Output of a DFT surrogate for known or invented materials.

Calculations on C5H9NO6P2S (P-1) with ML-r2SCAN+rVV10 yield an estimated band gap E<sub>g</sub> of 3.74 eV.
With ML-DFT (r2SCAN), we obtain for Gd and Er on each other's sites in ErGdHf2O7 (Imma) (charge: 0) a site-exchange energy for two neighboring atoms of -0.03 eV.
With ML-r2SCAN+rVV10 with HSE06 band edges, we obtain for B-type pentoxide-type Ta<sub>2</sub>O<sub>5</sub>(100) covered by Fe(110) a φ<sub>Bn</sub> of 1.04 eV.
With ML-r2SCAN+rVV10 with HSE06 band edges, we obtain for tetragonal SrWO<sub>4</sub>(001) covered by hexagonal Sm(0001) (remark: this method failed a lab check; 4f levels left out) a φ<sub>Bn</sub> of 0.76 eV.
Calculations on NpHCl6 (C2/m) with ML-hybrid DFT (HSE06) yield an estimated band gap E<sub>g</sub> of 2.53 eV.
Calculations on rhombohedral IrNiF<sub>6</sub> (R-3, no. 148) with ML-r2SCAN+U yield a CBM effective mass of 15.4 mₑ.
With ML-r2SCAN+rVV10, we obtain for tetragonal C<sub>17</sub>H<sub>16</sub>O<sub>2</sub> (I4, no. 79) an elastic shear modulus of 4.85 GPa.
With ML-r2SCAN+rVV10, we obtain for monoclinic AlGa<sub>3</sub>N<sub>4</sub>(010) [wurtzite (11-20)] covered by hexagonal ThNi<sub>2</sub>(10-11) (remark: this method failed a lab check) a W<sub>sep</sub> of 2.55 J/m².
Calculations on Tb<sub>i</sub> in tetragonal TbSH (P4/nmm, no. 129) with ML-r2SCAN with HSE06 band edges (remark: further charges may be stable; 4f levels left out) yield a charge-state transition level (+/0) referenced to the VBM of 1.76 eV.
With ML-r2SCAN with HSE06 band edges, we obtain for a B-for-S substitution (B_S) in tetragonal DyPS4 (I4_1/acd) (remark: further charges may be stable; 4f levels left out) a charge-state transition level (0/−) referenced to the VBM of 1.93 eV.
With ML-r2SCAN with HSE06's shift, we obtain for amorphous Si50Li39B11 oxide (remark: a learned potential made the glass; this method failed a lab check) an estimated Tauc band gap of 6.83 eV.
Calculations on SrY2Si2S8 (Cc) with ML-DFT (r2SCAN) yield an estimated band gap E<sub>g</sub> of 3.16 eV.